Calculated results with some random noise added

When Sr on Hf's site next to Ta on Hf's site in HfO2 [Pca21] is calculated with approximate HSE06 (remark: the host may rearrange around Sr_Hf–Ta_Hf(+2); the host may rearrange around Sr_Hf(+1)), the binding energy (positive if they attract) (Sr_Hf(+1) + Ta_Hf(+1) → Sr_Hf–Ta_Hf(+2)) is 0.17 eV.